Estimated by a model fitted to DFT

formula & symmetry & case & theory & result \\
\hline
monoclinic ZrO2 & P21/c & nearest-neighbor pair of interstitial H and substitutional S on the O sublattice & ML-predicted HSE06 & binding energy (positive if they attract) (S_O(0) + H_i(-1) → S_O–H_i(-1)) 0.28 eV \\
alpha-GaN & - & substitutional S on the N sublattice paired with substitutional Ti on the Ga sublattice & surrogate HSE06 & binding energy (attraction positive) for S_N(+1) + Ti_Ga(0) → S_N–Ti_Ga(+1) 0.29 eV \\